Surrogate-model predictions

{"formula": "SrZn2P2(0001) [P-3m1] on a CaS(100) [Fm-3m] substrate", "xc": "ML-predicted r²SCAN+rVV10", "work of separation [J/m²]": 0.63}
{"formula": "YMg(100) [Pm-3m] on a Nb3Si2(111) [P4/mbm] substrate", "xc": "ML-predicted r²SCAN+rVV10", "work of separation [J/m²]": 2.89}
{"formula": "La(001) on YB-ended YB2(11−21) (aluminium diboride structure)", "xc": "ML-predicted r²SCAN+rVV10", "remark": "this method has passed no lab check, and failed one on pairs that react", "work of separation [J/m²]": 2.33}
{"formula": "P63/mmc NiSb(10-10) on Cmcm Hf3AlN(001)", "xc": "ML-predicted r²SCAN+rVV10", "work of separation [J/m²]": 2.07}
{"formula": "Au(100) [Fm-3m] on an YGe3(010) [Cmcm] substrate", "xc": "ML-predicted r²SCAN+rVV10", "work of separation [J/m²]": 2.72}
{"formula": "LaTe(100) [Fm-3m] on a LuVO4(110) [I4_1/amd] substrate", "xc": "ML-predicted r²SCAN+rVV10", "remark": "this method failed a lab check: work of separation", "work of separation [J/m²]": 1.12}
{"formula": "Al(111)/OsO2(101) stack", "xc": "ML-predicted r²SCAN+rVV10", "remark": "this method has passed no lab check, and failed one on pairs that react", "work of separation [J/m²]": 3.26}
{"formula": "La(100) [Fm-3m] on a Sr(0001) [P6_3/mmc] substrate", "xc": "ML-predicted r²SCAN+rVV10", "work of separation [J/m²]": 1.12}
{"formula": "I-4 Ti3Ge(110) on Fddd TiGe2(010)", "xc": "ML-predicted r²SCAN+rVV10", "work of separation [J/m²]": 2.85}
{"formula": "Sn(100)/CoO-terminated PtCoO2(01−11) stack", "xc": "ML-predicted r²SCAN+rVV10", "remark": "this method has passed no lab check, and failed one on pairs that react", "work of separation [J/m²]": 1.93}
{"formula": "Be(10-11) [P6_3/mmc] on a Sn(110) [I4_1/amd] substrate", "xc": "ML-predicted r²SCAN+rVV10", "work of separation [J/m²]": 1.72}
{"formula": "Pnma Sb2Se3(101) on F-43m ZnSe(110)", "xc": "ML-predicted r²SCAN+rVV10", "work of separation [J/m²]": 0.26}